According to ML-r²SCAN+U shifted to the HSE06 gap, CeO$_{4}$PbRb$_{2}$ (No. 10) has an onset of direct absorption at 1 per μm of 3.24 eV. At the ML-r²SCAN shifted to the HSE06 gap level, AgAsF$_{2}$O$_{2}$ (No. 65) shows an onset of direct absorption at 1 per μm of 2.92 eV. At the ML-r²SCAN shifted to the HSE06 gap level, GdLa3(BO3)4 (R32) shows an onset of direct absorption at 1 per μm of 6.75 eV. At the ML-r²SCAN+U shifted to the HSE06 gap level, K11Co13O24 (P1) shows an onset of direct absorption at 1 per μm of 2.27 eV. At the ML-r²SCAN shifted to the HSE06 gap level, GeLiO$_{3}$Rb (No. 166) shows an onset of direct absorption at 1 per μm of 5.56 eV. According to ML-r²SCAN+rVV10 shifted to the HSE06 gap, BrI$_{5}$K$_{6}$ (No. 12) has an onset of direct absorption at 1 per μm of 5.05 eV. According to ML-r²SCAN shifted to the HSE06 gap, Sr2PtF8 (C2/m) has an onset of direct absorption at 1 per μm of 5.12 eV. At the ML-r²SCAN shifted to the HSE06 gap level, Ge$_{2}$Mg$_{2}$MnO$_{8}$ (No. 12) shows an onset of direct absorption at 1 per μm of 4.09 eV. According to ML-r²SCAN shifted to the HSE06 gap, Na3CdH5 (I4/mcm) has an onset of direct absorption at 1 per μm of 4.65 eV. According to ML-r²SCAN+rVV10 shifted to the HSE06 gap, MgZrZn4HgTe8 (I41/amd) has an onset of direct absorption at 1 per μm of 1.48 eV. At the ML-r²SCAN+rVV10 shifted to the HSE06 gap level, monoclinic NaHMn₅O₄S₂ (P2₁/c, #14) shows an onset of direct absorption at 1 per μm of 2.85 eV. According to ML-r²SCAN shifted to the HSE06 gap, KBa3RhO6 (R-3c) has an onset of direct absorption at 1 per μm of 1.51 eV. At the ML-r²SCAN shifted to the HSE06 gap level, Sm3Si6N11 (P4bm) shows an onset of direct absorption at 1 per μm of 4.60 eV. According to ML-r²SCAN+rVV10 shifted to the HSE06 gap, Br$_{3}$Ca$_{2}$Cl$_{4}$Rb$_{3}$ (No. 71) has an onset of direct absorption at 1 per μm of 6.07 eV. According to ML-r²SCAN+rVV10 shifted to the HSE06 gap, AgF$_{6}$S$_{3}$Sb (No. 12) has an onset of direct absorption at 1 per μm of 3.20 eV. At the ML-r²SCAN+rVV10 shifted to the HSE06 gap level, C$_{12}$H$_{8}$CaF$_{2}$O$_{6}$ (No. 14) shows an onset of direct absorption at 1 per μm of 4.58 eV. At the ML-r²SCAN shifted to the HSE06 gap level, Mg14Ge4As6O13 (P-1) shows an onset of direct absorption at 1 per μm of 2.01 eV. According to ML-r²SCAN+rVV10 shifted to the HSE06 gap, CaCl$_{2}$Ge$_{17}$H$_{9}$NO$_{3}$ (No. 2) has an onset of direct absorption at 1 per μm of 1.95 eV. According to ML-r²SCAN shifted to the HSE06 gap, Ba2AuBi (Fm-3m) has an onset of direct absorption at 1 per μm of 1.15 eV. According to ML-r²SCAN shifted to the HSE06 gap, CrGa$_{2}$S$_{6}$Sc (No. 15) has an onset of direct absorption at 1 per μm of 2.32 eV. At the ML-r²SCAN shifted to the HSE06 gap level, B$_{10}$Cs$_{2}$K$_{2}$O$_{17}$ (No. 15) shows an onset of direct absorption at 1 per μm of 7.42 eV. According to ML-r²SCAN shifted to the HSE06 gap, ordered Cs$_{0.5}$K$_{0.5}$BH$_{4}$ (No. 166) has an onset of direct absorption at 1 per μm of 7.24 eV. At the ML-r²SCAN shifted to the HSE06 gap level, BaO$_{7}$Rb$_{2}$Ta$_{2}$ (No. 12) shows an onset of direct absorption at 1 per μm of 4.79 eV. At the ML-r²SCAN+rVV10 shifted to the HSE06 gap level, CeS$_{2}$Se$_{2}$ (No. 12) shows an onset of direct absorption at 1 per μm of 1.58 eV.